Surrogate-model predictions for materials that may not exist:

compound; symmetry; case; method; remark; result
GaAs channel with a Ga2Hf2O7 dielectric; -; -; ML-r²SCAN with hybrid band edges; "a learned potential made the glass; this method failed a lab check"; conduction band offset (Ga2Hf2O7 relative to GaAs) 1.22 eV
C11H12ClN; #4; -; ML-r²SCAN and r²SCAN+rVV10; -; electronic part of the relative permittivity (εel) 2.89
LaCoB; #129; Vac_La (q = 0) defect, La-rich conditions; ML-r²SCAN; -; ΔEf 2.38 eV
a-Si0.52La0.25Ca0.12Li0.11O1.59; -; -; ML-r²SCAN with HSE06's shift; "a learned potential made the glass; this method failed a lab check"; estimated Tauc gap 6.45 eV
Sr3Fe2O5Cl2; Imm2; -; ML-r²SCAN+U; without LO-TO splitting; highest Γ-point phonon frequency 730 cm-1
Pm-3m KZnF3(110) on Pmc21 AlGaN2(010) [wurtzite (10-10)], fit 2; -; -; ML-r²SCAN+rVV10; this method failed a lab check; ideal work of separation 1.44 J/m2
AcMoO4; #63; -; ML-r²SCAN+U; -; effective mass of holes 3.5 mₑ
CaYPd4Sc2; #187; Vac_Sc (q = 0) defect, Sc-rich conditions; ML-r²SCAN; -; ΔEf 2.68 eV